Machine-learning estimates, not calculations

{"formula": "diamond-cubic Si", "case": "interstitial Pd (Pdᵢ) diffusion, singly positive", "xc": "surrogate r²SCAN", "migration barrier [eV]": 0.26}
{"formula": "zinc blende GaSb", "case": "interstitial Ta (Taᵢ) diffusion, triply positive", "xc": "estimated r²SCAN", "migration barrier [eV]": 1.61}
{"formula": "rock salt MgO", "case": "Mg-vacancy-assisted migration of Mg-site Sr, doubly negative", "xc": "ML-predicted r²SCAN", "migration barrier [eV]": 2.47}
{"formula": "hexagonal La₂O₃", "case": "interstitial Au (Auᵢ) diffusion, triply positive", "xc": "estimated HSE06", "migration barrier [eV]": 1.15}
{"formula": "monoclinic ZrO₂", "case": "interstitial Hf (Hfᵢ) diffusion, net charge 0", "xc": "ML-predicted HSE06", "migration barrier [eV]": 2.37}
{"formula": "Ga2O3", "sg": "C2/m", "case": "Zn migration by the vacancy mechanism, β-phase, on Ga's site, paired with a vacancy of Ga, charge -3", "xc": "surrogate r²SCAN", "migration barrier [eV]": 2.17}
{"formula": "bulk 2H-WSe₂", "case": "interstitial Pd (Pdᵢ) diffusion, singly positive", "xc": "surrogate r²SCAN", "migration barrier [eV]": 0.79}
{"formula": "wurtzite GaN", "case": "interstitial Mn (Mnᵢ) diffusion, net charge 0", "xc": "ML-r²SCAN", "migration barrier [eV]": 0.83}
{"formula": "TiSi2", "sg": "Fddd", "case": "Mn migration by the vacancy mechanism, C54, on Si's site, paired with a vacancy of Si", "xc": "ML-predicted r²SCAN", "migration barrier [eV]": 1.23}
{"formula": "SnO", "sg": "P4/nmm", "case": "Pd migration by the interstitial mechanism, tetragonal, charge +1", "xc": "ML-predicted r²SCAN", "migration barrier [eV]": 0.6}
{"formula": "α-quartz GeO₂", "case": "interstitial vanadium diffusion, triply positive", "xc": "estimated r²SCAN", "migration barrier [eV]": 1.12}
{"formula": "SiC", "sg": "F-43m", "case": "Fe migration by the interstitial mechanism, 3C, charge +1", "xc": "ML-predicted r²SCAN", "migration barrier [eV]": 2.14}
{"formula": "rutile TiO₂", "case": "interstitial Co (Coᵢ) diffusion, singly positive", "xc": "surrogate r²SCAN", "migration barrier [eV]": 0.74}
{"formula": "bcc Ta", "case": "Ta-vacancy-assisted migration of Ta-site O", "xc": "ML-estimated r²SCAN", "migration barrier [eV]": 1.05}
{"formula": "zinc blende AlAs", "case": "interstitial Co (Coᵢ) diffusion, triply positive", "xc": "ML-predicted r²SCAN", "migration barrier [eV]": 1.18}
{"formula": "Pt", "sg": "Fm-3m", "case": "Li migration by the vacancy mechanism, fcc, on Pt's site, paired with a vacancy of Pt", "xc": "surrogate r²SCAN", "migration barrier [eV]": 0.99}